Estimated by a model fitted to DFT

Task: estimate the surrogate r2SCAN+rVV10 result for a Zr₂Ni(110) [I4/mcm]/Ca(111) [Fm3̄m] junction.
Answer: interfacial work of separation 2.01 J m⁻²

Q: What does surrogate r2SCAN+rVV10 give for a NdRhO₃(100) [Pnma]/AlGaN₂(100) [Pmc2₁] [wurtzite (11-20)] junction?
A: The interfacial work of separation is 2.43 J m⁻².

Task: estimate the surrogate r2SCAN+rVV10 result for I4/mcm CuAl2(211) on P-3m1 Rb2PtC2(10-10) (remark: this method failed a lab check: work of separation).
Answer: interfacial work of separation 0.42 J m⁻²

Task: estimate the surrogate r2SCAN+rVV10 result for Pm-3m ScRh3(111) on Fm-3m LaTe(100).
Answer: interfacial work of separation 2.39 J m⁻²

Task: estimate the surrogate r2SCAN+rVV10 result for a Co₂FeAl(111) [Fm3̄m]/Sr₂Sn(101) [Pnma] junction (remark: this method failed a lab check: work of separation).
Answer: interfacial work of separation 2.43 J m⁻²

Q: What does surrogate r2SCAN+rVV10 give for P2/c ZnWO4(010) on R-3m YOF(0001)?
A: The interfacial work of separation is 0.64 J m⁻².

Task: estimate the surrogate r2SCAN+rVV10 result for Pnma PdGe(101) on Cmce LaOS(110) (remark: this method failed a lab check: work of separation).
Answer: interfacial work of separation 0.9 J m⁻²

Q: What does surrogate r2SCAN+rVV10 give for a V₃Sn(110) [Pm3̄n]/Sr₂Nb₂O₇(010) [Cmc2₁] junction (remark: this method failed a lab check: work of separation)?
A: The interfacial work of separation is 2.43 J m⁻².

Task: estimate the surrogate r2SCAN+rVV10 result for a ZrRu(110) [Pm3̄m]/KLaTe₂(101̄4) [R3̄m] junction (remark: this method failed a lab check: work of separation).
Answer: interfacial work of separation 1.45 J m⁻²

Task: estimate the surrogate r2SCAN+rVV10 result for a SnO₂(100) [P4₂/mnm]/ScAuSn(110) [F4̄3m] junction.
Answer: interfacial work of separation 2.19 J m⁻²

Q: What does surrogate r2SCAN+rVV10 give for a Ni₃Si(100) [Pm3̄m]/SiO₂(001) [P4₃2₁2] junction (remark: this method failed a lab check: work of separation)?
A: The interfacial work of separation is 2.44 J m⁻².

Q: What does surrogate r2SCAN+rVV10 give for a K₂SiF₆(111) [Fm3̄m]/InSb(111)A [F4̄3m] junction?
A: The interfacial work of separation is 0.23 J m⁻².

Task: estimate the surrogate r2SCAN+rVV10 result for an InGaN₂(100) [Pmc2₁] [wurtzite (11-20)]/C(100) [Fd3̄m] junction.
Answer: interfacial work of separation 4.55 J m⁻²

Q: What does surrogate r2SCAN+rVV10 give for C2/m BiSe2(10-1) on P21/c ZrO2(110)?
A: The interfacial work of separation is 0.73 J m⁻².

Q: What does surrogate r2SCAN+rVV10 give for I4/mmm TiH2(112) on Pm-3m MgPd(110)?
A: The interfacial work of separation is 2.3 J m⁻².

Q: What does surrogate r2SCAN+rVV10 give for an InAs(100) [F4̄3m]/MgSe(100) [Fm3̄m] junction?
A: The interfacial work of separation is 0.42 J m⁻².